Estimated by a model fitted to DFT

1. YbHg(111)/HgIn(112̄0) junction: ML-predicted r²SCAN+rVV10 work per unit area to separate the interface into two free surfaces 1.85 J/m2
2. hexagonal YSi₂(101̄1)/ZrNi₃(101̄0) junction: ML-predicted r²SCAN+rVV10 work per unit area to separate the interface into two free surfaces 3.48 J/m2
3. CuZn(110) bonded to CaTiO₃(100): ML-predicted r²SCAN+rVV10 (remark: this method failed a lab check: a work of adhesion's change between two substrates) reversible work per unit area to separate the interface into two free surfaces 0.91 J/m2
4. Pt₅Se₄(001)/InGaP₂(100) [zincblende (110)] junction: ML-predicted r²SCAN+rVV10 (remark: this method failed a lab check: work of separation) work per unit area to separate the interface into two free surfaces 0.84 J/m2
5. Sr(101̄0)/FePt(101) junction: ML-predicted r²SCAN+rVV10 work per unit area to separate the interface into two free surfaces 2.44 J/m2
6. Nb₃Ge(111)/Fe(111) junction: ML-predicted r²SCAN+rVV10 work per unit area to separate the interface into two free surfaces 4.98 J/m2
7. LaSe(100)/ScSe(100) junction: ML-predicted r²SCAN+rVV10 work per unit area to separate the interface into two free surfaces 0.59 J/m2
8. TbZn(100)/Ca₄P₂O(001) junction: ML-predicted r²SCAN+rVV10 (remark: this method failed a lab check: work of separation) work per unit area to separate the interface into two free surfaces 1.39 J/m2
9. P63/mmc PdTe(10-10) on P63/mmc Lu(10-10): ML-predicted r²SCAN+rVV10 work per unit area to separate the interface into two free surfaces 3.13 J/m2
10. Fd-3m LaRu2(100) on P63/mmc Nb4AlC3(0001): ML-predicted r²SCAN+rVV10 work per unit area to separate the interface into two free surfaces 3.9 J/m2
11. PdS₂(001)/ZnGeAs₂(100) junction: ML-predicted r²SCAN+rVV10 work per unit area to separate the interface into two free surfaces 0.38 J/m2
12. Hf(0001)/trigonal SiO₂(011̄1) junction: ML-predicted r²SCAN+rVV10 (remark: this method failed a lab check: work of separation) work per unit area to separate the interface into two free surfaces 2.73 J/m2
13. P63/mcm Sc5Ge3(10-10) on P63/mmc PdTe(10-10): ML-predicted r²SCAN+rVV10 work per unit area to separate the interface into two free surfaces 2.54 J/m2
14. Tl(101̄0)/PbO(100) junction: ML-predicted r²SCAN+rVV10 (remark: this method failed a lab check: work of separation) work per unit area to separate the interface into two free surfaces 0.38 J/m2
15. TiSe₂(0001)/cubic GeTe(100) junction: ML-predicted r²SCAN+rVV10 (remark: this method failed a lab check: work of separation) work per unit area to separate the interface into two free surfaces 0.33 J/m2
16. Fm-3m NiSi2(111) on Pna21 ZnSiN2(120): ML-predicted r²SCAN+rVV10 (remark: this method failed a lab check: work of separation) work per unit area to separate the interface into two free surfaces 2.08 J/m2